Machine-learning estimates, not calculations

compound & symmetry & case & functional & remark & result \\
\hline
2H-tungsten(IV) selenide & P6_3/mmc & substitutional oxygen on the selenium site paired with substitutional zinc on the tungsten site & ML-HSE06 & - & E_bind (energy released on pairing) for O_Se (q = 0) + Zn_W (q = -1) ⇌ (O_Se–Zn_W) (q = -1) 0.39 eV \\
wurtzite gallium mononitride & P6_3mc & substitutional boron on the gallium site paired with substitutional tellurium on the nitrogen site & ML-HSE06 & - & E_bind (energy released on pairing) for B_Ga (q = +1) + Te_N (q = +2) ⇌ (B_Ga–Te_N) (q = +3) 1.41 eV \\
diamond (carbon) & - & substitutional germanium dopant paired with the copper interstitial & surrogate HSE06 & shallow levels aren't counted & acceptor ionization energy (0/-) 4.21 eV \\
zinc-blende boron monoarsenide & - & iron interstitial paired with the hydrogen interstitial & estimated HSE06 & shallow levels aren't counted & (+/0) thermodynamic transition level above the valence band edge 1.04 eV \\
hafnium(IV) oxide & Pca2_1 & substitutional scandium on the hafnium site paired with substitutional silicon on the hafnium site & ML-estimated HSE06 & - & E_bind (energy released on pairing) for neutral pair from neutral constituents 0.62 eV \\
indium gallium zinc oxide & P2/m & substitutional tin on the indium site paired with the nitrogen interstitial, long-range-ordered alloy & surrogate HSE06 & - & E_bind (energy released on pairing) for Sn_In (q = +1) + N_i (q = -1) ⇌ (Sn_In–N_i) (q = 0) 0.48 eV \\
baddeleyite (zirconium(IV) oxide) & - & substitutional hafnium on the zirconium site paired with substitutional sulfur on the oxygen site & ML-HSE06 & - & E_bind (energy released on pairing) for Hf_Zr (q = 0) + S_O (q = +4) ⇌ (Hf_Zr–S_O) (q = +4) -0.01 eV \\
LiTaO3 & R3c & Au migration by the interstitial mechanism, rhombohedral, charge +1 & ML-estimated r2SCAN & - & migration barrier 1.17 eV \\
ordered Hf0.5Zr0.5O2 & Pc & substitutional barium on the hafnium site paired with the nitrogen interstitial, long-range-ordered alloy & estimated HSE06 & - & E_bind (energy released on pairing) for Ba_Hf (q = -2) + N_i (q = -1) ⇌ (Ba_Hf–N_i) (q = -3) 0.11 eV \\
diamond cubic elemental silicon & - & nitrogen interstitial paired with the sodium interstitial & ML-HSE06 & shallow levels aren't counted & (+/0) thermodynamic transition level above the valence band edge 0.26 eV \\
germanium-I & - & substitutional chlorine dopant paired with a substitutional silicon dopant & estimated HSE06 & - & E_bind (energy released on pairing) for Cl_Ge (q = +1) + Si_Ge (q = 0) ⇌ (Cl_Ge–Si_Ge) (q = +1) 0.26 eV \\
hafnium(IV) silicate & I4_1/amd & substitutional germanium on the hafnium site paired with substitutional sodium on the silicon site & ML-estimated HSE06 & - & E_bind (energy released on pairing) for neutral pair from neutral constituents 1.42 eV \\
4H-carborundum & - & substitutional gallium on the silicon site paired with substitutional strontium on the silicon site & ML-estimated HSE06 & shallow levels aren't counted & acceptor ionization energy (0/-) 0.9 eV \\
α-aluminum(III) oxide & - & substitutional iron on the aluminum site paired with substitutional titanium on the aluminum site & estimated HSE06 & - & E_bind (energy released on pairing) for Fe_Al (q = +1) + Ti_Al (q = +1) ⇌ (Fe_Al–Ti_Al) (q = +2) -0.31 eV \\
zirconium(IV) silicate & I4_1/amd & nitrogen interstitial paired with the sodium interstitial & surrogate HSE06 & - & E_bind (energy released on pairing) for N_i (q = -1) + Na_i (q = +1) ⇌ (N_i–Na_i) (q = 0) 0.95 eV \\
zinc-blende Si0.5Ge0.5 & - & substitutional silver on the silicon site paired with substitutional carbon on the silicon site, long-range-ordered alloy & ML-HSE06 & - & E_bind (energy released on pairing) for neutral pair from neutral constituents 0.34 eV \\
wurtzite ZnO & P63mc & F on O's site next to N on O's site & ML-predicted HSE06 & - & E_bind (energy released on pairing) for F_O (q = +1) + N_O (q = -1) ⇌ (F_O–N_O) (q = 0) 0.58 eV \\
YF3 & Pnma & Co migration by the interstitial mechanism, orthorhombic, charge +3 & ML-estimated r2SCAN & - & migration barrier 2.08 eV \\
cubic diindium trioxide & - & substitutional lutetium on the indium site paired with substitutional tin on the indium site & ML-predicted HSE06 & - & E_bind (energy released on pairing) for neutral pair from neutral constituents 0.01 eV \\
β-trisilicon tetranitride & - & substitutional carbon on the nitrogen site paired with substitutional zirconium on the silicon site & surrogate HSE06 & - & E_bind (energy released on pairing) for Fermi energy at the conduction band edge -1.65 eV \\
wurtzite beryllium monoxide & - & substitutional boron on the beryllium site paired with substitutional zirconium on the beryllium site & ML-HSE06 & - & E_bind (energy released on pairing) for neutral pair from neutral constituents 2.17 eV \\
zinc-blende ZnTe & - & interstitial nitrogen diffusion, q = +1 & estimated r2SCAN & - & migration barrier 0.78 eV \\
zinc-blende indium monophosphide & - & substitutional tantalum on the indium site paired with the copper interstitial & ML-estimated HSE06 & shallow levels aren't counted & (3+/2+) thermodynamic transition level above the valence band edge 0.6 eV \\
Si2N2O & Cmc21 & As on O's site next to Sb on Si's site & ML-predicted HSE06 & - & E_bind (energy released on pairing) for Fermi energy at mid-gap 1.85 eV \\
TiO2 & P42/mnm & Se migration by the interstitial mechanism, rutile, charge +2 & ML-HSE06 & - & migration barrier 1.06 eV \\
tetragonal tin(II) oxide & - & diffusion of oxygen-site sulfur via oxygen vacancies, q = 0 & ML-predicted r2SCAN & - & migration barrier 2.05 eV \\
CuAu-I ordered In0.5Ga0.5As & P-4m2 & substitutional tantalum on the gallium site paired with substitutional tantalum on the indium site, long-range-ordered alloy & estimated HSE06 & - & E_bind (energy released on pairing) for Fermi energy at the conduction band edge 0.33 eV \\
2H-tungsten(IV) sulfide & - & substitutional lithium on the tungsten site paired with the vanadium interstitial & ML-HSE06 & - & E_bind (energy released on pairing) for Li_W (q = -2) + vanadium_i (q = +1) ⇌ (Li_W–vanadium_i) (q = -1) 3.09 eV \\
β-Ga2O3 & C2/m & Si on Ga's site next to interstitial vanadium (V, which isn't a vacancy) & ML-HSE06 & - & E_bind (energy released on pairing) for Fermi energy at the conduction band edge 0.02 eV \\
molybdenite (moly disulfide) & P6_3/mmc & substitutional chlorine on the sulfur site paired with substitutional lithium on the molybdenum site & surrogate HSE06 & shallow levels aren't counted & acceptor ionization energy (0/-) 0.33 eV \\
wurtzite aluminium nitride & - & substitutional phosphorus on the nitrogen site paired with substitutional tantalum on the aluminum site & ML-predicted HSE06 & shallow levels aren't counted & (-/2-) thermodynamic transition level above the valence band edge 5.45 eV \\
tetragonal rutile tin(IV) oxide & - & substitutional chlorine on the oxygen site paired with the tin self-interstitial & ML-HSE06 & - & E_bind (energy released on pairing) for Cl_O (q = +1) + Sn_i (q = +2) ⇌ (Cl_O–Sn_i) (q = +3) -0.79 eV \\